Machine-learning estimates, not calculations

compound, symmetry, case, functional, remark, result
bixbyite Sc2O3, -, La_Sc-W_Sc pair, ML-predicted HSE06, -, binding energy evaluated at the conduction band's bottom 0.46 eV
bulk 2H-MoS2, -, Hf on Mo's site next to N on S's site, ML-HSE06, shallow levels aren't counted, transition level above valence band (-1/-2) 0.83 eV
monoclinic ZrO2, -, N on O's site next to interstitial Li, ML-predicted HSE06, -, complex binding energy for total charge 0 0.37 eV
β-Ga2O3, -, Cd_Ga-Cl_O complex, ML-estimated HSE06, shallow levels aren't counted, position of the +2/+1 level above the VBM 0.3 eV
cubic GaP, -, complex of Ti replacing a Ga atom and a Be interstitial, ML-predicted HSE06, -, binding energy when E_F lies at the conduction band's bottom 0.53 eV
theta-Al2O3, -, substitutional lanthanum on the aluminum sublattice beside boron at an aluminum site, surrogate HSE06, shallow levels aren't counted, transition level below conduction band (+2/+1) 6.37 eV
3C-SiC, -, Co interstitial immediately neighbouring a vacant Si site, ML-HSE06, -, binding energy (positive if they attract) (v_Si(-1) + Co_i(+1) → v_Si–Co_i(0)) 3.03 eV
ZrSiO4, I41/amd, "Sr migration by the interstitial mechanism, zircon-type, charge +2", ML-predicted r2SCAN, -, migration energy 0.39 eV
InGaAs2, P-4m2, "Si_As with a neighbouring V_As [0], ordered zinc-blende", surrogate r2SCAN, -, diffusion barrier 2.34 eV
zinc-blende BN, -, interstitial O paired with the Br_N substitutional defect at nearest-neighbour distance, estimated HSE06, shallow levels aren't counted, 0/-1 ionization level above the VBM 5.63 eV
monoclinic HfO2, P21/c, N atom at an interstitial site beside Y at a Hf site, ML-predicted HSE06, -, stabilization energy of the pair in Y_Hf(-1) + N_i(+3) → Y_Hf–N_i(+2) 1.08 eV
zinc blende SiGe, -, "magnesium atom occupying a silicon lattice site complexed with a vanadium atom occupying a silicon lattice site, ordered mixed crystal", ML-estimated HSE06, shallow levels aren't counted, transition level above valence band (-1/-2) 0.73 eV